A fitted model's guesses for possibly hypothetical materials (not simulated directly):

1. Cu2NiV3(PO4)6 [P1], (10-2) surface, from the bulk band edges: ML-r2SCAN+U IP 6.7 eV
2. (310)-oriented cubic Ag3CuSe2 surface [I4132], from the bulk band edges: ML-HSE06 hybrid DFT IP 5.5 eV
3. (010)-oriented triclinic PbHf6O13 surface [P-1], from the bulk band edges: ML-r2SCAN meta-GGA IP 6.0 eV
4. Hf3O3N2 [Cm], (101) surface, from the bulk band edges: ML-r2SCAN meta-GGA IP 5.8 eV
5. (110)-oriented orthorhombic Y2ZrO5 surface [Cmcm], from the bulk band edges: ML-r2SCAN meta-GGA IP 6.1 eV
6. (102)-oriented tetragonal Na2BrCl surface [P4/mmm], from the bulk band edges: ML-r2SCAN+rVV10 IP 6.7 eV
7. Li2ZnSiS4 [Pmn21], (210) surface, from the bulk band edges: ML-r2SCAN meta-GGA IP 6.4 eV
8. (011)-oriented triclinic C6H8O4 surface [P1], from the bulk band edges: ML-HSE06 hybrid DFT IP 7.3 eV
9. (110)-oriented tetragonal Rb2MgF4 surface [I4/mmm], from the bulk band edges: ML-HSE06 hybrid DFT IP 9.3 eV
10. (101)-oriented tetragonal Ca2NiO2F2 surface [I4/mmm], from the bulk band edges: ML-HSE06 hybrid DFT IP 5.1 eV
11. (001)-oriented monoclinic Zn2MnSiO6 surface [P21], from the bulk band edges: ML-HSE06 hybrid DFT IP 8.0 eV
12. (110)-oriented orthorhombic PdO2 surface [Pnnm], from the bulk band edges: ML-HSE06 hybrid DFT IP 8.8 eV
13. ScAl2N3 [Cmc21], (010) surface, from the bulk band edges: ML-HSE06 hybrid DFT IP 5.2 eV
14. (010)-oriented triclinic Cr4O5F2 surface [P1], from the bulk band edges: ML-r2SCAN+U IP 6.3 eV
15. (20-1)-oriented monoclinic SrCa4Se5 surface [C2/m], from the bulk band edges: ML-r2SCAN+rVV10 IP 4.8 eV
16. (010)-oriented triclinic KScH4P4O14 surface [P-1], from the bulk band edges: ML-HSE06 hybrid DFT IP 8.6 eV
17. (01-1)-oriented triclinic Cu3Mo2O8(OH)2 surface [P-1], from the bulk band edges: ML-HSE06 hybrid DFT IP 8.4 eV
18. (001)-oriented tetragonal Zn2ZrO4 surface [I4/mmm], from the bulk band edges: ML-r2SCAN meta-GGA IP 6.0 eV
19. (100)-oriented orthorhombic BaEr2Te4 surface [Pnma], from the bulk band edges: ML-HSE06 hybrid DFT (remark: 4f levels left out) IP 4.4 eV
20. Cd6GeO8 [Fm-3m], (110) surface, from the bulk band edges: ML-r2SCAN meta-GGA IP 5.4 eV
21. (12-2)-oriented triclinic Ca2Mg7O9 surface [P-1], from the bulk band edges: ML-r2SCAN meta-GGA IP 4.8 eV
22. (100)-oriented orthorhombic Ac2O3 surface [Pnma], from the bulk band edges: ML-r2SCAN meta-GGA IP 5.1 eV
23. NaLiO [P63/mmc], (10-10) surface, from the bulk band edges: ML-r2SCAN meta-GGA IP 2.9 eV
24. MgZnGe2As4 [Cc], (010) surface, from the bulk band edges: ML-HSE06 hybrid DFT IP 5.2 eV